Rough figures, taken from calculations and perturbed at random.

The approximate r²SCAN data give the relative energy E_rel on a lattice site in the 1st atomic plane of Ge (main interface site taken as zero) for the Ge/Si(111) heterojunction with C on an interfacial Ge or Si site (1.95×10¹⁴ per cm²) as 0.00 eV.
Within the approximate r2SCAN (VASP, relaxed) approximation, the electron injection barrier shift for sample 21 of the junction between amorphous Ti0.50(Si,Ge)0.50 and the underlying Si0.5Ge0.5 with one As atom in an interstice of the film (site 1, coordination shell of 2 Ti, 3 Ge and 1 Si) takes the value 0.03 eV.
For the H_{i}–Si_{Hf} center in baddeleyite-type HfO2, the pairing energy for Fermi level in the middle of the gap (energy cost of separating the pair) expected from approximate HSE is about 0.81 eV.
The short answer is that the approximate r2SCAN with hybrid band edges hole tunneling barrier for Ge7Sn covered by amorphous Pr0.7Al0.3O1.5 (remark: a learned potential made the glass; this method failed its lab check; 4f levels left out) is about 2.14 eV.
The transition level ε(+2/-1) measured from the VBM for the Vac_{O}–Vac_{In} center in c-In2O3 (remark: the host may rearrange around v_In–v_O(+2)), according to approximate HSE, is about 1.8 eV.
The hole barrier from GaAs0.25P0.75 into GaAs0.9375Sb0.0625 that approximate HSE06 with spin–orbit coupling assigns to the GaAs0.25P0.75/GaAs0.9375Sb0.0625 heterojunction grown on GaAs0.375P0.625(001) is -0.60 eV.
Question: For Ga on Al's site next to Zn on Al's site in alpha-Al2O3 (R-3c), what is the pairing energy for Ga_{Al}^0 + Zn_{Al}^0 → (Ga_{Al}–Zn_{Al})^0 (energy cost of separating the pair) in approximate HSE? Answer: -0.50 eV.
Turning to the Zr_{Al}–C_{N} center in AlN, the approximate HSE transition level ε(+3/+1) measured down from the CBM amounts to about 5.7 eV.
According to approximate r²SCAN, the upper limit of the migration energy for three-dimensional diffusion for vacancy-assisted diffusion of substitutional nitrogen on oxygen sites in TiO2 (I4_1/amd, anatase, singly positive) (remark: The lowest form's or the saddle's largest moves, in the smaller cell and then in HSE06, add up to over 0.8 Å, so HSE06's value is less sure) equals 2.83 eV.
Approximate r2SCAN (Ansatz, relaxing) predicts the average segregation energy per defect for a Σ13(510) grain boundary in Mo with S in hole 1 and S for its tight atom to be about -2.7 eV.
Method: approximate HSE; property: pairing energy for neutral defects (energy cost of separating the pair); structure: N on As's site next to a vacancy of Ga in zinc-blende GaAs (F-43m) (remark: v_Ga can rearrange into a lower defect); value: about 0.2 eV.
Our approximate r²SCAN estimate of the E_m (3D) for Zr_{i} diffusion in LaAlO3 (R-3c, rhombohedral, net charge +4) (remark: In r2SCAN a form with the displaced host atom further from the guest, or the host further rearranged, lies up to 0.5 eV below the lowest compact form) is about 2.73 eV.
For the Ge/Si(001) heterojunction with B on an interfacial Ge or Si site (1.69×10¹⁴ per cm²), the approximate HSE segregation energy relative to bulk silicon is about -0.45 eV.
The approximate r2SCAN+rVV10 with HSE06 band edges result for the electron barrier from CoF2 into Sr3P2O8 of the Sr3P2O8(0001)/CoF2(101) heterojunction is about 3.64 eV.
